According to ML-r2SCAN, RbCAl<sub>2</sub>N<sub>4</sub> in C2/c has a distance to the next valence band of 0.04 eV. At the ML-r2SCAN level, SrAl<sub>2</sub>O<sub>4</sub> in Fd-3m shows a distance to the next valence band of 0.01 eV. According to ML-r²SCAN+rVV10, ordered Sn<sub>0.75</sub>Ge<sub>0.25</sub>Cl<sub>2</sub> in R-3m has a distance to the next valence band of 0.10 eV. At the ML-r²SCAN+rVV10 level, K<sub>6</sub>V<sub>3</sub>Au<sub>3</sub>Se<sub>4</sub>S<sub>8</sub> in P-3m1 shows a distance to the next valence band of 0.01 eV. According to ML-r2SCAN, Ca<sub>3</sub>Ce<sub>2</sub>ZrN<sub>6</sub> in C2/m has a distance to the next valence band of 0.00 eV. At the ML-r²SCAN+U level, Ce<sub>2</sub>Sb<sub>6</sub>H<sub>6</sub>PbC<sub>3</sub>O<sub>18</sub> in P1 shows a distance to the next valence band of 0.26 eV. At the ML-r²SCAN+rVV10 level, Cs<sub>2</sub>TlAs in P2<sub>1</sub>/m shows a distance to the next valence band of 0.04 eV. At the ML-r2SCAN level, KCuMgSe<sub>2</sub> in P2/c shows a distance to the next valence band of 0.08 eV. At the ML-r²SCAN+rVV10 level, ZnGeSe<sub>2</sub>S<sub>6</sub> in P-1 shows a distance to the next valence band of 0.15 eV. According to ML-r²SCAN+rVV10, SbAsO<sub>3</sub> in P2<sub>1</sub>/c has a distance to the next valence band of 0.01 eV. At the ML-r²SCAN+rVV10 level, C<sub>4</sub>N<sub>2</sub>Se<sub>2</sub>ICl in Pnma shows a distance to the next valence band of 0.00 eV. At the ML-r²SCAN+rVV10 level, Sr<sub>2</sub>LaBiO<sub>6</sub> in P2<sub>1</sub>/c shows a distance to the next valence band of 0.00 eV.